Nb2Br5Cl (space group I-4m2)
functional: ML-r2SCAN+U+rVV10
effective mass of holes: 6.0 m_e

Ga$_{11}$Si$_{8}$Te$_{12}$Se$_{69}$ glass (at.%)
functional: an ML model of a learned potential
mass per unit volume: 4.25 g/cm^3

Li3Y2CrO6 (space group C2/m)
functional: ML-r²SCAN
average electron effective mass: 3.8 m_e

Ga$_{2}$Mg$_{3}$Ca$_{6}$O$_{12}$ (space group Pnma)
functional: ML-r²SCAN
orientation-averaged linear expansion coefficient α(300 K): 11.1 ×10⁻⁶ K⁻¹

Co$_{5}$Cu (space group Pnma)
functional: ML-r²SCAN
bulk modulus B: 205 GPa

YCrP$_{2}$O$_{8}$ (space group P-3m1), oxygen vacancy hopping, ion charge: -2, path: the easiest
functional: ML-r2SCAN on a learned potential's paths
E$_{m}$: 0.64 eV

Ti2Ga3Si (space group Fd-3m), (111) surface
functional: ML-RPBE
hydrogen adsorption energy calculated with the RPBE functional: -0.22 eV

amorphous cadmium oxide/InAlAs$_{2}$ interface
functional: ML-r2SCAN with hybrid band edges
remark: a learned potential made the glass; this method failed a lab check
conduction band discontinuity (CdO relative to InAlAs$_{2}$): -1.16 eV

Ca6InGa (space group I4/mmm)
functional: ML-PBEsol+SOC
ρ(300 K): 25.8 micro-ohm cm

PbCa$_{2}$Se (10-10) surface (space group P6$_{3}$/mmc)
functional: ML-r²SCAN
specific surface energy: 0.50 J/m^2

V$_{2}$NiSrO$_{6}$ (space group P-1)
functional: ML-r2SCAN+U
effective mass of holes: 6.9 m_e

Th$_{4}$PrN$_{5}$ (space group I4/m)
functional: ML-r²SCAN
elastic shear modulus: 90 GPa

amorphous Sr53Nb47 oxynitride with 52% N
functional: ML-r2SCAN+rVV10
remark: a learned potential made the glass
Young's modulus: 67 GPa

HfO$_{2}$–SiO$_{2}$–MgO glass (64 mol% HfO$_{2}$, 32 mol% SiO$_{2}$, 4 mol% MgO)
functional: ML-r2SCAN+rVV10
remark: a learned potential made the glass
Young's modulus: 115 GPa

Pt$_{2}$MgI$_{2}$Cl$_{4}$ (space group Imma)
functional: ML-r2SCAN+rVV10
estimated bandgap: 1.11 eV

Pt5SiP (space group P4/mmm), (101) surface
functional: ML-r²SCAN
specific surface energy: 1.22 J/m^2

Cu2VO3(PO4) (space group P21), at 300 K
functional: ML-r2SCAN+U
phonon thermal conductivity of the isotopically pure crystal: 1.69 W/m-K

TaScF$_{8}$ (space group P-1)
functional: ML-HSE06
estimated bandgap: 7.57 eV

Li3Ta8Ir8Cr3Sn5 (space group P-1)
functional: ML-DD-RSH-CAM with spin-orbit coupling
estimated bandgap: 0.71 eV

Ru(0001) on MgWO4(010) (wolframite structure)
functional: ML-r2SCAN+rVV10 with HSE06 band edges
n-type Schottky barrier: 0.70 eV

CuNi$_{2}$MnN (101) surface (space group P4/mmm)
functional: ML-RPBE
DFT-RPBE COOH adsorption energy: -0.97 eV

Ag, dilute Cr dopant
functional: ML-r²SCAN
enthalpy of dissolution of the solute from its elemental form: 0.70 eV

GaPdLa$_{3}$ (space group Cmmm)
functional: ML-r²SCAN
formation enthalpy: -0.57 eV per atom

Cu$_{2}$Zn$_{9}$HfLa$_{2}$ (space group P2$_{1}$/m)
functional: ML-r²SCAN
bulk modulus B: 88 GPa

Nb2In15IrPt3Se3 (space group P4/mmm)
functional: ML-r²SCAN
plasma energy: 3.10 eV

CdCu2(SeO3)2Cl2 (space group P21)
functional: ML-r²SCAN
bulk modulus B: 43.2 GPa

cubic zinc sulfide (110) with a strontium stannate (010) overlayer
functional: ML-r2SCAN+rVV10
remark: this method failed a lab check
ideal work of separation: 0.98 J/m^2

Zr$_{4}$HfC$_{5}$ (space group I4/mmm)
functional: ML-PBEsol+SOC
ρ(300 K): 17.2 micro-ohm cm

CdGeN$_{2}$ (space group I-42d)
functional: ML-r²SCAN
orientation-averaged linear expansion coefficient α(300 K): 4.2 ×10⁻⁶ K⁻¹

Sc$_{6}$N$_{5}$ (space group C2/m)
functional: ML-r²SCAN
unscreened plasma frequency ω$_{p}$ from the r²SCAN functional: 3.16 eV

Sn$_{2}$Fe$_{13}$ (11-2) surface (space group C2/m)
functional: ML-r²SCAN
specific surface energy: 1.95 J/m^2

Ni$_{3}$MnMg$_{2}$ThCa (space group P6$_{3}$/mmc)
functional: ML-r²SCAN
estimated bandgap: 0.00 eV